# Properties predicted by machine learning for real and hypothetical materials

Ca₂Zn₂Ga₄Te₁₃Pd₂Pb (P1̄, no. 2), (010) surface, from the bulk band edges by ML-HSE06 hybrid DFT -> ionization energy 5.32 eV
a-Si₀.₆₁Sb₀.₃₂Ge₀.₀₇ by ML-r2SCAN+rVV10 (remark: a learned potential made the glass) -> formation energy per atom 0.22 eV atom⁻¹
I impurity in Al at T = 850 K by ML-r2SCAN meta-GGA -> segregation free energy at grain boundaries (ΔF_seg) -1.76 eV
YTiAl2Ga2Ge4 (P-4m2) by ML-r2SCAN meta-GGA -> intrinsic resistivity at 300 K 27.8 μΩ cm